triclinic Cs5NpS6 [P-1, No. 2]
functional: ML-r²SCAN+rVV10
F_vib(50 K): 22.1 meV per atom

tetragonal Ru2W2Y [I4/mmm, No. 139]
functional: ML-r²SCAN
F_vib(50 K): 27.6 meV per atom

monoclinic ClEr2I3S4Sc2 [Pc, No. 7]
functional: ML-r²SCAN+rVV10
F_vib(50 K): 30.0 meV per atom

rhombohedral In6O12W [R-3, No. 148]
functional: ML-r²SCAN
F_vib(50 K): 62.2 meV per atom

rhombohedral I3La [R-3, No. 148]
functional: ML-r²SCAN+rVV10
F_vib(50 K): 11.5 meV per atom

cubic N4PaZr3 [Fm-3m, No. 225]
functional: ML-r²SCAN
F_vib(50 K): 57.4 meV per atom

CaSn2O5 [Pbam]
functional: ML-r²SCAN
F_vib(50 K): 65.7 meV per atom

Sb3OsO7 [Cmcm]
functional: ML-r²SCAN
F_vib(50 K): 59.2 meV per atom

Ba2CrSbTe6 [Fm-3m]
functional: ML-r²SCAN+U
F_vib(50 K): 15.0 meV per atom

tetragonal In10S2SbTe13W2 [I4/mmm, No. 139]
functional: ML-r²SCAN+rVV10
F_vib(50 K): 17.4 meV per atom

triclinic Cd2CuF24Ga3Y3 [P-1, No. 2]
functional: ML-r²SCAN
F_vib(50 K): 50.2 meV per atom

VS3 [P21/m]
functional: ML-r²SCAN+rVV10
F_vib(50 K): 48.7 meV per atom

Ag2In2Te3S [C2]
functional: ML-r²SCAN+rVV10
F_vib(50 K): 19.8 meV per atom

ScGaTe3 [Cmc21]
functional: ML-r²SCAN+rVV10
F_vib(50 K): 22.6 meV per atom

Ca4Hf2Sc2W3O18 [P21/c]
functional: ML-r²SCAN+U+rVV10
F_vib(50 K): 64.2 meV per atom

Cr(RhO4)F [C2/c]
functional: ML-r²SCAN+U
F_vib(50 K): 75.0 meV per atom